Estimates for ideal, clean interfaces

| Compound | Theory | Work of separation [J/m²] |
|---|---|---|
| P63/mmc MnSb(10-10) on Pnma SrRuO3(010) | surrogate r²SCAN+rVV10 | 2.2 |